Neural-network predictions (not first-principles results).

A single Ge ↔ Na site swap in Na$_{5}$Ge$_{2}$ (Pn$\bar{3}$m, cubic) (charge: 0) was studied in ML-DFT (r2SCAN), where its antisite pair formation energy (nearby sites) equals 1.1 eV. Within ML-DFT (r2SCAN), Ni and Sn on each other's sites in LaNiSn (P-62m) (charge: 0) is found to have an antisite pair formation energy (nearby sites) of 1.9 eV. A single Pt ↔ Pa site swap in Pt$_{3}$PaB$_{2}$ (Cmmm, orthorhombic) (charge: 0) was studied in ML-DFT (r2SCAN), where its antisite pair formation energy (nearby sites) equals 3.3 eV. A single Y ↔ S site swap in Y$_{3}$NS (C2/m, monoclinic) (charge: 0) was studied in ML-r²SCAN+rVV10, where its antisite pair formation energy (nearby sites) equals 6.0 eV. A single Mn ↔ Mg site swap in V$_{2}$Mn$_{4}$MgGe$_{6}$ (P$\bar{3}$c1, trigonal) (charge: 0) was studied in ML-DFT (r2SCAN), where its antisite pair formation energy (nearby sites) equals 0.8 eV. Within ML-DFT (r2SCAN), a single Hf ↔ Ti site swap in Ti$_{5}$Hf (P$\bar{6}$2m, hexagonal) (charge: 0) is found to have an antisite pair formation energy (nearby sites) of 0.1 eV. A single Ni ↔ Pd site swap in Sn$_{8}$PdNi$_{7}$ (P$\bar{1}$, triclinic) (charge: 0) was studied in ML-DFT (r2SCAN), where its antisite pair formation energy (nearby sites) equals 0.2 eV. A single Se ↔ Lu site swap in AgLuSe$_{2}$ (P2$_{1}$2$_{1}$2$_{1}$, orthorhombic) (charge: 0) was studied in ML-r²SCAN+rVV10, where its antisite pair formation energy (nearby sites) equals 4.7 eV. Co and As on each other's sites in La2CoAs4 (Pm) (charge: 0) was studied in ML-DFT (r2SCAN), where its antisite pair formation energy (nearby sites) equals 2.4 eV. A single Li ↔ Zn site swap in GaZnLi$_{2}$ (F$\bar{4}$3m, cubic) (charge: 0) was studied in ML-DFT (r2SCAN), where its antisite pair formation energy (nearby sites) equals 0.3 eV. Within ML-r²SCAN+rVV10, Sb and Mn on each other's sites in MnSb2Te4 (R-3m) (charge: 0) is found to have an antisite pair formation energy (nearby sites) of 0.4 eV. A single Ni ↔ Ta site swap in Ni$_{2}$Ta (Pnma, orthorhombic) (charge: 0) was studied in ML-DFT (r2SCAN), where its antisite pair formation energy (nearby sites) equals 2.2 eV.